Estimated by a model fitted to DFT

compound	symmetry	system	method	result
B4 ZnO	-	As–Cu complex (As_{Zn}–Cu_{i})	ML-HSE06	binding energy (positive if they attract) (Fermi level at mid-gap) -0.41 eV
cuprite Cu2O	-	Sr–Sr complex (Sr_{Cu}–Sr_{Cu})	ML-HSE06	binding energy (positive if they attract) (between neutral defects) 1.27 eV
3C-SiC	F-43m	Zn on C's site next to a vacancy of Si	estimated HSE06	binding energy (positive if they attract) (Zn_C(0) + v_Si(0) → Zn_C–v_Si(0)) 4.14 eV
h-BN	-	Ni–Ni complex (Ni_{B}–Ni_{i})	ML-estimated HSE06	binding energy (positive if they attract) (Ni_B(-1) + Ni_i(+1) → Ni_B–Ni_i(0)) 2.69 eV
rutile SnO2	P42/mnm	Ge–Zr complex (Ge_{Sn}–Zr_{Sn})	surrogate HSE06	binding energy (positive if they attract) (Ge_Sn(+1) + Zr_Sn(0) → Ge_Sn–Zr_Sn(+1)) 0.2 eV
monoclinic ZrO2	P21/c	Be on Zr's site next to interstitial O	surrogate HSE06	binding energy (positive if they attract) (Be_Zr(-2) + O_i(-2) → Be_Zr–O_i(-4)) -0.22 eV
rutile TiO2	P42/mnm	Ag on Ti's site next to C on O's site	ML-predicted HSE06	binding energy (positive if they attract) (Ag_Ti(-3) + C_O(+4) → Ag_Ti–C_O(+1)) 1.46 eV
diamond cubic Si	Fd-3m	Cu–Fe complex (Cu_{i}–Fe_{i})	ML-HSE06	binding energy (positive if they attract) (Cu_i(+1) + Fe_i(+1) → Cu_i–Fe_i(+2)) -0.13 eV
A-type La2O3	-	Ni–Sn complex (Ni_{La}–Sn_{La})	ML-predicted HSE06	binding energy (positive if they attract) (Ni_La(0) + Sn_La(+1) → Ni_La–Sn_La(+1)) 0.28 eV
C	Fd-3m	Be–Bi complex (Be_{C}–Bi_{C})	surrogate HSE06	binding energy (positive if they attract) (Fermi level at the valence band's top) 5.35 eV
cubic GaAs	-	C–Ga complex (C_{As}–Ga_{As})	ML-estimated HSE06	binding energy (positive if they attract) (C_As(-1) + Ga_As(-2) → C_As–Ga_As(-3)) -0.47 eV
B1 MgO	-	Re–Be complex (Re_{Mg}–Be_{i})	ML-predicted HSE06	binding energy (positive if they attract) (Re_Mg(0) + Be_i(+1) → Re_Mg–Be_i(+1)) 1.51 eV